Surrogate-model predictions

Compound	Symmetry	Case	Method	Migration barrier [eV]
bulk 2H-tungsten(IV) sulfide	-	interstitial Cr diffusion, q = +2	ML-predicted HSE	0.98
ordered ferroelectric hafnium zirconate	-	interstitial Cu diffusion, q = +1	surrogate r²SCAN	1.16
gallium monophosphide	-	diffusion of Ga-site W via Ga vacancies, q = 0	ML-estimated r²SCAN	2.43
germanium	-	interstitial Bi diffusion, q = +3	ML-predicted r²SCAN	1.43
ZnS	F-43m	W migration by the vacancy mechanism, zinc-blende, on Zn's site, paired with a vacancy of Zn, charge 0	surrogate r²SCAN	1.9
monoclinic zirconium(IV) oxide	-	diffusion of O-site Si via O vacancies, q = +2	estimated r²SCAN	2.45
fluorite-type calcium difluoride	-	interstitial Br diffusion, q = -1	estimated r²SCAN	0.79
zinc telluride	-	interstitial Mo diffusion, q = +1	ML-r²SCAN	1.02
Sc2O3	Ia-3	Sn migration by the interstitial mechanism, bixbyite, charge +4	surrogate HSE	2.19
rhombohedral lanthanum aluminium oxide	-	interstitial N diffusion, q = +3	ML-predicted r²SCAN	1.04
orthorhombic nickel monosilicide	-	diffusion of Si-site C via Si vacancies	surrogate r²SCAN	1.26
Al2O3	R-3c	W migration by the interstitial mechanism, corundum, charge 0	ML-estimated HSE	2.57
aluminium nitride	-	diffusion of Al-site Li via Al vacancies, q = -5	ML-predicted HSE	2.12
gallium mononitride	-	interstitial O diffusion, q = -2	estimated HSE	1.62
HfSiO4	I41/amd	As migration by the vacancy mechanism, zircon-type, on O's site, paired with a vacancy of O, charge +1	surrogate r²SCAN	2.67
magnesium monoxide	-	interstitial Ti diffusion, q = 0	estimated r²SCAN	0.62
rutile titanium(IV) oxide	-	interstitial In diffusion, q = +1	surrogate r²SCAN	1.18
Cu2O	Pn-3m	Mn migration by the interstitial mechanism, cuprite, charge +2	ML-r²SCAN	0.5
InGaAs2	P-4m2	Si migration by the interstitial mechanism, ordered zinc-blende, charge +4	ML-estimated r²SCAN	1.4
In2O3	Ia-3	Ge migration by the interstitial mechanism, bixbyite, charge +4	estimated HSE	1.5
orthorhombic disilicon dinitride oxide	-	interstitial Ge diffusion, q = -2	surrogate r²SCAN	1.03
GeO2	P42/mnm	I migration by the vacancy mechanism, rutile, on O's site, paired with a vacancy of O, charge +1	estimated r²SCAN	3.58
tetragonal strontium titanium trioxide	-	interstitial Mo diffusion, q = +3	ML-estimated r²SCAN	2.19
C54 titanium disilicide	-	diffusion of Si-site Au via Si vacancies	ML-r²SCAN	1.47
ZnO	P63mc	vanadium migration by the interstitial mechanism, wurtzite, charge +1	surrogate HSE	1.05